Rough figures, taken from calculations and perturbed at random

When Sn on the Hf sublattice and Ta on the Hf sublattice on neighbouring sites in monoclinic HfO2 is calculated with approximate HSE06, the neutral-state association energy is 0.05 eV. When Al on C's site next to Be on C's site in diamond (C) is calculated with approximate HSE06, the pair binding energy at total charge -1 is 4.3 eV. When a nearest-neighbor pair of a H_i interstitial and substitutional C on the Si sublattice in 4H-SiC is calculated with approximate HSE06, the binding energy (positive if they attract) (C_Si(0) + H_i(0) → C_Si–H_i(0)) is 1.74 eV. When a nearest-neighbor pair of a Li_i interstitial and Zn on the Si site in silicon is calculated with approximate HSE06, the energy lowering upon pairing, Zn_Si(-2) + Li_i(+1) → Zn_Si–Li_i(-1) is 1.06 eV. When the O_N substitutional defect immediately neighbouring the N vacancy in wurtzite AlN (space group P63mc) is calculated with approximate HSE06, the charge-conserving binding energy for O_N(+1) + v_N(+1) → O_N–v_N(+2) is -0.42 eV. We ran approximate HSE06 on B occupying one Si site and P substituting for Si on neighbouring sites in HfSiO4 (space group I41/amd) (remark: some electrons of B_Si–P_Si(-4) may be the host's own; B_Si–P_Si(-4) may not be converged; some electrons of P_Si(-5) may be the host's own; P_Si(-5) may not be converged) and found that its equilibrium binding energy at the conduction band's bottom is -1.46 eV. We ran approximate HSE06 on the nearest-neighbour configuration of a vacant Ga site and O substituting for N in wurtzite GaN (space group P63mc) and found that its binding energy of the +1 complex is 1.13 eV. We ran approximate HSE06 on the Hf_Al substitutional defect and Ge on the Al sublattice side by side in α-Al2O3 and found that its binding energy (Fermi level at mid-gap) is -0.62 eV. When N on O's site next to Y on Hf's site in Hf0.5Zr0.5O2 in hafnia's polar orthorhombic form, with Hf and Zr in alternate (001) planes is calculated with approximate HSE06 (remark: N_O–Y_Hf(+1) is lower with its parts further apart), the fixed-charge binding energy (q = +1) is 0.46 eV.